A fitted model's guesses for possibly hypothetical materials (not first-principles results).

With ML-r2SCAN, we obtain for BaSr2Zn (I4/mmm) a formation energy of -0.10 eV atom⁻¹.